Surrogate-model predictions

Pr2O2Se(0001) with a Cu2ZnSiS4(010) overlayer by ML-predicted r2SCAN+rVV10 → work of separation 0.6 J/m²
NaCl(110) with a VN(100) overlayer by ML-predicted r2SCAN+rVV10 (remark: this method failed a lab check: work of separation) → work of separation 0.4 J/m²
Ca(111) on TaN-ended TaN(11−21) (ε-TaN structure) by ML-predicted r2SCAN+rVV10 (remark: this method has passed no lab check, and failed one on pairs that react) → work of separation 2.2 J/m²
RbAlF4(100) with a VRh3(111) overlayer by ML-predicted r2SCAN+rVV10 (remark: this method failed a lab check: work of separation) → work of separation 0.5 J/m²
Ni(111) on BeAl2O4(101) (olivine structure) by ML-predicted r2SCAN+rVV10 (remark: this method failed a lab check: a work of adhesion's change between two substrates) → work of separation 1.4 J/m²
WO3(001) with an Ag2ZnSnS4(001) overlayer by ML-predicted r2SCAN+rVV10 → work of separation 0.4 J/m²
P2/c LuTaO4(010) on P21/m Zn3Mo2O9(001) by ML-predicted r2SCAN+rVV10 → work of separation 1.3 J/m²
PdSi(101) with a LaBi(100) overlayer by ML-predicted r2SCAN+rVV10 → work of separation 1.5 J/m²